Crystal & Symmetry & Case & Theory & Formation enthalpy [eV] \\
\hline
Al2Zn3 & I4/mmm, no. 139 & point defect Va(Zn) (q = 0), Zn-rich regime & ML-DFT-r2SCAN & 0.1 \\
Ba2Tb3In3Ag7Pd & I4/mcm, no. 140 & point defect Va(In) (q = 0), In-rich regime & ML-DFT-PBEsol & 1.9 \\
Ba3In8Al3 & C2/m, no. 12 & point defect Va(Ba) (q = 0), Ba-rich regime & ML-DFT-r2SCAN & 2.6 \\
LaTaO4 & Cmc2_1, no. 36 & point defect Va(Ta) (q = 0), Ta-rich regime & ML-DFT-r2SCAN & 15.4 \\